Estimated by a model fitted to DFT

Task: estimate the estimated r2SCAN+rVV10 result for P63/mmc Re(10-11) on Pbcn BiVO4(010) (remark: this method failed a lab check: work of separation).
Answer: ideal work of separation (W_sep) 1.64 J/m^2

Task: estimate the estimated r2SCAN+rVV10 result for a TaN(10-10) [P-62m]/NbIr₃(100) [Pm-3m] junction.
Answer: ideal work of separation (W_sep) 4.62 J/m^2

Task: estimate the estimated r2SCAN+rVV10 result for the CaTiO₃(001)–Ta(110) interface (remark: this method failed a lab check: a work of adhesion's change between two substrates).
Answer: separation work 2.23 J/m^2

Task: estimate the estimated r2SCAN+rVV10 result for a CuAl₂(101) [I4/mcm]/VH₂(111) [Fm-3m] junction.
Answer: ideal work of separation (W_sep) 1.91 J/m^2

Task: estimate the estimated r2SCAN+rVV10 result for a BaTiO₃(100) [P4mm]/KCl(100) [Fm-3m] junction.
Answer: ideal work of separation (W_sep) 0.4 J/m^2

Q: What does estimated r2SCAN+rVV10 give for Pm-3m LuMg(111) on P63/mmc Li3As(10-10) (remark: this method failed a lab check: work of separation)?
A: The ideal work of separation (W_sep) is 1.38 J/m^2.

Q: What does estimated r2SCAN+rVV10 give for a Fe(100) [Im-3m]/TbNiSb(100) [F-43m] junction (remark: this method failed a lab check: work of separation)?
A: The ideal work of separation (W_sep) is 2.79 J/m^2.

Task: estimate the estimated r2SCAN+rVV10 result for an Ir(110) [Fm-3m]/FeSi(110) [P2₁3] junction (remark: this method failed a lab check: work of separation).
Answer: ideal work of separation (W_sep) 5.04 J/m^2

Task: estimate the estimated r2SCAN+rVV10 result for the TaSi₂(11−21)–Ir(001) interface (remark: this method has passed no lab check, and failed one on pairs that react).
Answer: separation work 5.32 J/m^2

Q: What does estimated r2SCAN+rVV10 give for a W(110) [Im-3m]/As₂Te₃(201) [C2/m] junction (remark: this method failed a lab check: work of separation)?
A: The ideal work of separation (W_sep) is 2.7 J/m^2.

Task: estimate the estimated r2SCAN+rVV10 result for a TiO(001) [C2/m]/TiO₂(100) [P4₂/mnm] junction (remark: this method failed a lab check: work of separation).
Answer: ideal work of separation (W_sep) 2.53 J/m^2

Q: What does estimated r2SCAN+rVV10 give for a ScSi(001) [Cmcm]/CaH₂(100) [Pnma] junction (remark: this method failed a lab check: work of separation)?
A: The ideal work of separation (W_sep) is 1.2 J/m^2.

Q: What does estimated r2SCAN+rVV10 give for a ZrRu(100) [Pm-3m]/Hf₃Ge₂(111) [P4/mbm] junction?
A: The ideal work of separation (W_sep) is 4.89 J/m^2.

Q: What does estimated r2SCAN+rVV10 give for an InTe(110) [Fm-3m]/MgF₂(110) [P4₂/mnm] junction (remark: this method failed a lab check: work of separation)?
A: The ideal work of separation (W_sep) is 0.37 J/m^2.

Task: estimate the estimated r2SCAN+rVV10 result for a NiAl(110) [Pm-3m]/YH₂(110) [Fm-3m] junction.
Answer: ideal work of separation (W_sep) 1.87 J/m^2

Q: What does estimated r2SCAN+rVV10 give for an YH₂(111) [Fm-3m]/RuSb₂(110) [Pnnm] junction (remark: this method failed a lab check: work of separation)?
A: The ideal work of separation (W_sep) is 1.42 J/m^2.

Q: What does estimated r2SCAN+rVV10 give for a TmAu(111) [Pm-3m]/B₁₃C₂(0001) [R-3m] junction?
A: The ideal work of separation (W_sep) is 3.27 J/m^2.

Q: What does estimated r2SCAN+rVV10 give for a ZrRu(110) [Pm-3m]/KTbS₂(10-14) [R-3m] junction (remark: this method failed a lab check: work of separation)?
A: The ideal work of separation (W_sep) is 1.73 J/m^2.

Task: estimate the estimated r2SCAN+rVV10 result for a Cu(100) [Fm-3m]/Zr₂Ni(110) [I4/mcm] junction.
Answer: ideal work of separation (W_sep) 3.41 J/m^2

Q: What does estimated r2SCAN+rVV10 give for an Ag₂ZnSnS₄(001) [I-42m]/SmSI(0001) [R-3m] junction?
A: The ideal work of separation (W_sep) is 0.31 J/m^2.

Task: estimate the estimated r2SCAN+rVV10 result for a Ta₂N(11-2-1) [P-31m]/SiS₂(100) [Ibam] junction (remark: this method failed a lab check: work of separation).
Answer: ideal work of separation (W_sep) 0.88 J/m^2

Task: estimate the estimated r2SCAN+rVV10 result for a Re(10-10) [P6₃/mmc]/BaMoO₄(101) [I4₁/a] junction (remark: this method failed a lab check: work of separation).
Answer: ideal work of separation (W_sep) 0.8 J/m^2

Task: estimate the estimated r2SCAN+rVV10 result for Pm-3m CoAl(110) on F-43m GaAs(110) (remark: this method failed a lab check: work of separation).
Answer: ideal work of separation (W_sep) 1.93 J/m^2

Task: estimate the estimated r2SCAN+rVV10 result for a CuGaSe₂(101) [I-42d]/CsPbBr₃(110) [Pm-3m] junction.
Answer: ideal work of separation (W_sep) 0.29 J/m^2